Crystal; Space group; System; Functional; Remark; Result
monoclinic Ta5VC6; C2/m; one tantalum and one vanadium atom with their lattice sites swapped, charge: 0; ML-r2SCAN; -; total energy change on exchanging the positions of two nearby atoms 0.02 eV
hexagonal dicobalt phosphide; -; -; ML-HSE06; -; estimated band-gap energy 0.00 eV
amorphous Sb11Se89; -; -; ML-r2SCAN+D3; a learned potential made the glass; estimated bandgap without tail states 1.34 eV
junction between Al0.0625Ga0.9375As0.5Sb0.5 and GaAsSb (Sb content 50%) on GaAs(001); -; -; ML-HSE06 + SOC; this method failed a lab check; Ec(GaAs0.5Sb0.5) - Ec(Al0.0625Ga0.9375As0.5Sb0.5) -0.02 eV